Estimated by a model fitted to DFT

When TiSi2 (010) [Fddd] grown on Zr (10-11) [P63/mmc] is calculated with ML-estimated r2SCAN+rVV10, the work of separation is 3.66 J/m².
When CuZn(110) on LiAlO2(100) (γ-LiAlO2 structure) is calculated with ML-estimated r2SCAN+rVV10 (remark: this method failed a lab check: a work of adhesion's change between two substrates), the work of separation is 0.52 J/m².
We ran ML-estimated r2SCAN+rVV10 on Co2AlSi2 (11-20) [P-3m1] grown on BiPO4 (10-10) [P3121] (remark: this method failed a lab check: work of separation) and found that its work of separation is 1.13 J/m².
When Au (111) [Fm-3m] grown on Hf2Ge (112) [I4/mcm] is calculated with ML-estimated r2SCAN+rVV10, the work of separation is 3.62 J/m².
When NiAl (110) [Pm-3m] grown on Sc2O3 (110) [Ia-3] is calculated with ML-estimated r2SCAN+rVV10 (remark: this method failed a lab check: work of separation), the work of separation is 1.24 J/m².
We ran ML-estimated r2SCAN+rVV10 on HoTl (110) [Pm-3m] grown on LaPt2 (110) [Fd-3m] and found that its work of separation is 2.87 J/m².
We ran ML-estimated r2SCAN+rVV10 on P63/mmc Dy(0001) on P63/mmc Pt2Si3(0001) and found that its work of separation is 3.61 J/m².
When Cr (100) [Im-3m] grown on FeRh (100) [Pm-3m] is calculated with ML-estimated r2SCAN+rVV10, the work of separation is 5.39 J/m².
When P4/mmm NbIr(101) on Pmmn Ag3Sn(021) is calculated with ML-estimated r2SCAN+rVV10, the work of separation is 2.87 J/m².
We ran ML-estimated r2SCAN+rVV10 on ZnGeN2 (100) [Pna21] grown on BiVO4 (11-1) [C2/c] and found that its work of separation is 1.32 J/m².
We ran ML-estimated r2SCAN+rVV10 on TiAlN2 (001) [P4/mmm] [rock salt (100)] grown on TaRu (101) [P4/mmm] and found that its work of separation is 3.94 J/m².
When P21/m TaSe3(10-2) on Fm-3m KI(110) is calculated with ML-estimated r2SCAN+rVV10 (remark: this method failed a lab check: work of separation), the work of separation is 0.2 J/m².
When Y3Ge5 (011) [Fdd2] grown on PdGa (100) [P213] is calculated with ML-estimated r2SCAN+rVV10, the work of separation is 1.86 J/m².
When Mo2B (211) [I4/mcm] grown on Ni3S2 (10-11) [R32] is calculated with ML-estimated r2SCAN+rVV10, the work of separation is 3.04 J/m².
We ran ML-estimated r2SCAN+rVV10 on P42/mnm Ti2N(110) on Fd-3m Bi2Ir2O7(111) and found that its work of separation is 4.68 J/m².
We ran ML-estimated r2SCAN+rVV10 on CaMg2N2 (0001) [P-3m1] grown on MoTe2 (0001) [P63/mmc] and found that its work of separation is 0.56 J/m².
When Nb2C (100) [Pnma] grown on ZnSiN2 (100) [Pna21] is calculated with ML-estimated r2SCAN+rVV10 (remark: this method failed a lab check: work of separation), the work of separation is 3.41 J/m².
We ran ML-estimated r2SCAN+rVV10 on Fm-3m Ag(100) on Pm-3n Mo3Si(100) and found that its work of separation is 2.55 J/m².
When the Bi2O3 (010)/AgMg (110) interface is calculated with ML-estimated r2SCAN+rVV10 (remark: this method failed a lab check: a work of adhesion's change between two substrates), the work of separation is 0.75 J/m².
When the Zr-terminated SrZrO3 (101)/Ca (001) interface is calculated with ML-estimated r2SCAN+rVV10 (remark: this method failed a lab check: a work of adhesion's change between two substrates), the work of separation is 1.11 J/m².
We ran ML-estimated r2SCAN+rVV10 on PtSi (100) [Pnma] grown on Hf (10-11) [P63/mmc] and found that its work of separation is 4.17 J/m².
When RbAlF4 (001) [P4/mbm] grown on HfO2 (110) [Pca21] is calculated with ML-estimated r2SCAN+rVV10, the work of separation is 0.34 J/m².
When P4/mmm FePt(100) on Pm-3m VTc(111) is calculated with ML-estimated r2SCAN+rVV10, the work of separation is 5.24 J/m².
We ran ML-estimated r2SCAN+rVV10 on ScGe2 (010) [Cmcm] grown on TaB2 (10-11) [P6/mmm] and found that its work of separation is 2.24 J/m².